Al0.1875Ga0.8125N/Mg0.0625Cd0.25Zn0.6875O on GaN(0001) by ML-HSE06 + spin-orbit coupling (remark: this method failed a lab check) => conduction band lineup (Mg0.0625Cd0.25Zn0.6875O measured from Al0.1875Ga0.8125N) -1.06 eV